A fitted model's guesses for materials that may not exist.

[ML-r²SCAN] AgBSe2 (space group R3m): vibrational free energy at 100 K = 35 meV per atom
[ML-r²SCAN] ScLuGdSbO7 (space group P-1): vibrational free energy at 100 K = 63 meV per atom
[ML-r2SCAN+U] Ge3B7O13I (space group F-43c): vibrational free energy at 100 K = 110 meV per atom
[ML-r2SCAN+rVV10] Cs6As3Br5Cl10O3 (space group R3m): vibrational free energy at 100 K = 21 meV per atom
[ML-r²SCAN] Ta2O7C (space group P2_1/c): vibrational free energy at 100 K = 88 meV per atom
[ML-r²SCAN] PrNbO4 (space group C2/c): vibrational free energy at 100 K = 63 meV per atom
[ML-r²SCAN] Au4SnP10 (space group R3m): vibrational free energy at 100 K = 39 meV per atom
[ML-r²SCAN] Sr3InRhSe6 (space group R-3c): vibrational free energy at 100 K = 18 meV per atom
[ML-r²SCAN] GaScTb2S3O3 (space group Cm): vibrational free energy at 100 K = 48 meV per atom
[ML-r²SCAN] Gd3SO9B (space group P6_3): vibrational free energy at 100 K = 83 meV per atom
[ML-r²SCAN] SnNa2S3 (space group C2/c): vibrational free energy at 100 K = 30 meV per atom
[ML-r2SCAN+rVV10] rubidium hydrosulfide (space group P2_1/m): vibrational free energy at 100 K = 77 meV per atom